# Properties predicted by machine learning for real and hypothetical materials (not simulated directly)

We ran ML-DFT (r2SCAN) on InP(110) contacted by Pt3Zn and found that its specific interface energy γi is 0.03 J/m2.
We ran ML-DFT (r2SCAN) on Pd2Cu3La4 (C2/m) and found that its elastic shear modulus is 14.8 GPa.
When Pt2Cu11TaY10 (P-42m) is calculated with ML-DFT (r2SCAN), the compression modulus is 87 GPa.
When amorphous Ta-Si-In-O (cation ratio Ta:Si:In = 60:31:9) is calculated with ML-r2SCAN+rVV10 (remark: a learned potential made the glass), the density is 5.86 g cm⁻³.
When amorphous gallium-germanium-selenium-sulfur (16 at.% Ga, 20 at.% Ge, 33 at.% Se and 31 at.% S) is calculated with ML-r2SCAN+D3 (remark: a learned potential made the glass), the predicted band gap excluding tail states is 1.90 eV.
When Mo and Ga on each other's sites in Mo4Ga2O15 (P2/m) (charge: 0) is calculated with ML-DFT (r2SCAN), the formation energy of a close antisite pair is 3.31 eV.
When a β-AlIn0.25Ga0.75O3/β-Ga2O3 heterostructure (substrate: β-Al1.25Ga0.75O3(001)) is calculated with an ML model of a dielectric-dependent hybrid + SOC (remark: this method failed a lab check), the conduction band offset of the second layer with respect to the first layer is -0.52 eV.
When Ag on Mg's site in MgSe (Fm-3m) is calculated with ML-r2SCAN with HSE06 band edges (remark: further charges may be stable), the trap level Et − Ev (0/-1) is 0.88 eV.
We ran ML-HSE06 + SOC on an Al0.3125Ga0.6875As0.8125P0.1875/GaAs0.6875P0.3125 heterostructure (substrate: InP(001)) (remark: this method failed a lab check) and found that its conduction band offset of the second layer with respect to the first layer is -0.19 eV.
When amorphous titanium-tellurium-sulfur (11 at.% Ti, 31 at.% Te and 58 at.% S) is calculated with ML-r2SCAN with HSE06's shift (remark: a learned potential made the glass; this method failed a lab check), the predicted optical gap E_opt from Tauc extrapolation is 0.93 eV.
We ran ML-DFT (r2SCAN) on Tb2Ir4B3 (Amm2) and found that its plasma frequency ωp is 3.16 eV.
We ran ML-DFT (r2SCAN) on amorphous Sb49Ta28Ti23 oxide (remark: a learned potential made the glass) and found that its predicted E_gap (incl. tail states) is 2.95 eV.
When amorphous Si57Zr43 oxide is calculated with ML-DFT (r2SCAN) (remark: a learned potential made the glass), the ε(0) is 9.1.
When a-B0.8Hf0.2O1.37N0.15/WS2 monolayer is calculated with ML-r2SCAN with hybrid band edges (remark: a learned potential made the glass; this method failed a lab check), the electron injection barrier is 2.50 eV.
We ran ML-hybrid DFT (HSE06) on substitutional niobium on the zirconium site in ZrGe2O6 (C2/c) (remark: further charges may be stable) and found that its trap level Et − Ev (+1/0) is 4.09 eV.
We ran ML-DFT (r2SCAN) on amorphous Ti44Ta32Y24 oxide (remark: a learned potential made the glass) and found that its ε(0) is 23.4.
When Ba_{i} migration in Ag2Ba3Si (Cmmm) (path: the easiest) is calculated with ML-r2SCAN on a learned potential's paths, the diffusion barrier is 0.21 eV.
When Cu(001) on SrF2(110) (fluorite structure) is calculated with ML-r2SCAN+rVV10 (remark: this method failed a lab check), the interfacial cleavage energy is 0.49 J/m2.
We ran ML-DFT (r2SCAN) on Ti2La2Sr (C2/m) and found that its compression modulus is 27.4 GPa.
We ran ML-hybrid DFT (HSE06) on Ba3YRhO6 (R-3c) and found that its predicted E_gap is 3.89 eV.
When NaNdMnWO6 (P21) is calculated with ML-hybrid DFT (HSE06) (remark: 4f levels left out), the predicted E_gap is 3.36 eV.
We ran ML-r2SCAN+rVV10 with HSE06 band edges on the Fm-3m Ba2MgWO6(110)/F-43m InAs(110) interface and found that its valence band offset of the film with respect to the substrate is -2.79 eV.
We ran ML-DFT (r2SCAN) on In2AgRbS4 (P21) (temperature: 300) and found that its mean κ_lat at 300 K with no phonon–isotope scattering (r2SCAN phonon BTE) is 0.54 W/(m·K).
We ran ML-hybrid DFT (HSE06) on a (010)-oriented surface of ZnLi2SiS4 (Pc) (from the bulk band edges) and found that its ionization energy is 7.04 eV.
We ran ML-hybrid DFT (HSE06) on a (010)-oriented surface of Rh3BiCrAl3O12 (C2) (from the bulk band edges) and found that its ionization energy is 6.07 eV.
When Y2Ni2O5 (C2/c) is calculated with ML-hybrid DFT (HSE06), the optical dielectric constant is 4.31.
We ran ML-r2SCAN+rVV10 on Sn2GaCoSb3 (P1) and found that its plasma frequency ωp is 2.33 eV.
We ran ML-DFT (r2SCAN) on VK6RbO6 (P3m1) and found that its ΔHf is -1.82 eV/atom.
When PtNi2 (Immm) is calculated with ML-DFT (r2SCAN), the resistivity ρ at 300 K is 3.95 uOhm cm.
We ran ML-HSE06 + SOC on InAs/Si0.53125Ge0.46875 on GaSb(001) (remark: this method failed a lab check) and found that its valence band offset of the first layer with respect to the second layer is -0.46 eV.
We ran ML-DFT (r2SCAN) on Sr4La3Co9Ag (F-43m) and found that its compression modulus is 54 GPa.
We ran ML-DFT (r2SCAN) on AgCo2La2 (Cmmm) and found that its elastic shear modulus is 20.8 GPa.